- Sc30In25Cu2Au3 (No. 65): ML-r2SCAN estimated electronic band gap 0.00 eV
- Na2SrLaMoS4 (P-1): ML-r2SCAN estimated electronic band gap 0.78 eV